{"formula": "Zn₃Rh", "sg": "Pm3̄n", "case": "Rh–Zn antisite pair, charge: 0", "xc": "ML-DFT (r2SCAN)", "formation energy of a pair of neighbouring anti-site defects [eV]": 0.79}
{"formula": "Pt(100) [Fm3̄m]/Ba₂ZnN₂(001) [I4/mmm] interface, fit 2", "xc": "ML-r²SCAN+rVV10", "remark": "this method failed a lab check", "work of separation W_sep [J m-2]": 1.67}
{"formula": "In₂₂P₃S₄", "sg": "R3̄m", "xc": "ML-DFT (r2SCAN)", "heat of formation [eV per atom]": -0.21}
{"formula": "Ag₂Sn(BO₃)₂", "sg": "R3̄", "xc": "ML-hybrid DFT (HSE06)", "predicted E_gap [eV]": 2.79}
{"formula": "Sr₅CaRu₃H₁₈", "sg": "P3m1", "case": "substitutional Li on the Ca site (LiCa)", "xc": "ML-r²SCAN with HSE06 band edges", "remark": "further charges may be stable", "(0/−) defect level above the top of the valence band [eV]": 1.27}
{"formula": "LaBi(100) [Fm3̄m]/Ga₂O₃(100) [C2/m]", "xc": "ML-r²SCAN+rVV10 with HSE06 band edges", "remark": "this method failed a lab check", "electron Schottky barrier [eV]": 0.09}
{"formula": "BaZn₃O₄", "sg": "Pmn2₁", "case": "(010) facet", "xc": "ML-DFT (r2SCAN)", "IP [eV]": 4.73}
{"formula": "FrCu₂ZrCl₈", "sg": "P1̄", "xc": "ML-hybrid DFT (HSE06)", "predicted E_gap [eV]": 0.62}